Neural-network predictions for materials that may not exist.

Task: estimate the ML-HSE06 + SOC result for the Hg0.1875Mg0.8125Te/Hg0.5Zn0.0625Mg0.4375Te heterojunction, (001) orientation, at the in-plane lattice constant of CdTe (remark: this method failed a lab check).
Answer: valence band offset Ev(Hg0.1875Mg0.8125Te) − Ev(Hg0.5Zn0.0625Mg0.4375Te) -0.4 eV

Q: What does ML-HSE06 + SOC give for Al0.5625Ga0.4375P0.6875Sb0.3125/Si0.28125Ge0.71875 on Ge(110) (remark: this method failed a lab check)?
A: The valence band offset Ev(Al0.5625Ga0.4375P0.6875Sb0.3125) − Ev(Si0.28125Ge0.71875) is -0.5 eV.

Task: estimate the ML-HSE06 + SOC result for Hg0.6875Cd0.0625Mg0.25S0.875Se0.125/Zn0.5625Mg0.4375S0.75Te0.25 on Hg0.625Mg0.375Se(110) (remark: this method failed a lab check).
Answer: valence band offset Ev(Hg0.6875Cd0.0625Mg0.25S0.875Se0.125) − Ev(Zn0.5625Mg0.4375S0.75Te0.25) -0.2 eV

Q: What does ML-HSE06 + SOC give for the In0.125Al0.125Ga0.75Sb/GaSb heterojunction, (001) orientation, at the in-plane lattice constant of InAs (remark: this method failed a lab check)?
A: The valence band offset Ev(In0.125Al0.125Ga0.75Sb) − Ev(GaSb) is 0.0 eV.

Task: estimate the ML-HSE06 + SOC result for the In0.3125Ga0.6875As/In0.8125Al0.125Ga0.0625P heterojunction, (001) orientation, at the in-plane lattice constant of In0.625Al0.375As (remark: this method failed a lab check).
Answer: valence band offset Ev(In0.3125Ga0.6875As) − Ev(In0.8125Al0.125Ga0.0625P) 0.5 eV

Q: What does ML-HSE06 + SOC give for the In0.875Al0.125As0.1875P0.8125/Cd0.0625Mg0.9375S0.5625Se0.4375 heterojunction, (001) orientation, at the in-plane lattice constant of GaSb (remark: this method failed a lab check)?
A: The valence band offset Ev(In0.875Al0.125As0.1875P0.8125) − Ev(Cd0.0625Mg0.9375S0.5625Se0.4375) is 1.4 eV.

Q: What does ML-HSE06 + SOC give for the InAs/In0.5Al0.5Sb heterojunction, (110) orientation, at the in-plane lattice constant of GaSb (remark: this method failed a lab check)?
A: The valence band offset Ev(InAs) − Ev(In0.5Al0.5Sb) is -0.6 eV.

Q: What does ML-HSE06 + SOC give for the AlAs0.25P0.75/In0.1875Al0.8125P heterojunction, (001) orientation, at the in-plane lattice constant of GaAs (remark: this method failed a lab check)?
A: The valence band offset Ev(AlAs0.25P0.75) − Ev(In0.1875Al0.8125P) is 0.1 eV.

Q: What does ML-HSE06 + SOC give for the In0.125Al0.25Ga0.625Sb/In0.8125Al0.1875As0.8125P0.1875 heterojunction, (001) orientation, at the in-plane lattice constant of InP (remark: this method failed a lab check)?
A: The valence band offset Ev(In0.125Al0.25Ga0.625Sb) − Ev(In0.8125Al0.1875As0.8125P0.1875) is 0.9 eV.

Q: What does ML-HSE06 + SOC give for the InP/MgS0.5625Te0.4375 heterojunction, (001) orientation, at the in-plane lattice constant of InP (remark: this method failed a lab check)?
A: The valence band offset Ev(InP) − Ev(MgS0.5625Te0.4375) is 0.4 eV.

Q: What does ML-HSE06 + SOC give for the Si0.25Ge0.75/Si0.5Ge0.5 heterojunction, (001) orientation, at the in-plane lattice constant of GaAs (remark: this method failed a lab check)?
A: The valence band offset Ev(Si0.25Ge0.75) − Ev(Si0.5Ge0.5) is 0.2 eV.

Q: What does ML-HSE06 + SOC give for InAs/In0.0625Ga0.9375As0.3125Sb0.6875 on InAs(001) (remark: this method failed a lab check)?
A: The valence band offset Ev(InAs) − Ev(In0.0625Ga0.9375As0.3125Sb0.6875) is -0.5 eV.

Task: estimate the ML-HSE06 + SOC result for the InAs/In0.375Al0.625As heterojunction, (001) orientation, at the in-plane lattice constant of InP (remark: this method failed a lab check).
Answer: valence band offset Ev(InAs) − Ev(In0.375Al0.625As) 0.4 eV

Q: What does ML-HSE06 + SOC give for the In0.8125Ga0.1875As/Hg0.125Zn0.875S0.875Se0.125 heterojunction, (001) orientation, at the in-plane lattice constant of In0.375Ga0.625As (remark: this method failed a lab check)?
A: The valence band offset Ev(In0.8125Ga0.1875As) − Ev(Hg0.125Zn0.875S0.875Se0.125) is 1.0 eV.

Q: What does ML-HSE06 + SOC give for the Si0.125Ge0.875/Si0.625Ge0.375 heterojunction, (001) orientation, at the in-plane lattice constant of Si (remark: this method failed a lab check)?
A: The valence band offset Ev(Si0.125Ge0.875) − Ev(Si0.625Ge0.375) is 0.5 eV.

Q: What does ML-HSE06 + SOC give for Al0.625Ga0.375As/AlAs on Ge(110) (remark: this method failed a lab check)?
A: The valence band offset Ev(Al0.625Ga0.375As) − Ev(AlAs) is 0.2 eV.